Estimated by a model fitted to DFT

ML-predicted r2SCAN+rVV10 predicts that P63/mmc Cr2AlC(0001) on Fm-3m LiBr(110) (remark: this method failed a lab check: work of separation) has a work of separation of 0.82 J/m².
ML-predicted r2SCAN+rVV10 predicts that a triclinic Bi4O7(010)/cubic SnTe(111) junction has a work of separation of 1.27 J/m².
ML-predicted r2SCAN+rVV10 predicts that a tetragonal WSi2(101)/bcc Na(100) junction has a work of separation of 1.53 J/m².
ML-predicted r2SCAN+rVV10 predicts that a tetragonal Hf3Si2(100)/tetragonal ZnF2(100) junction (remark: this method failed a lab check: work of separation) has a work of separation of 1.91 J/m².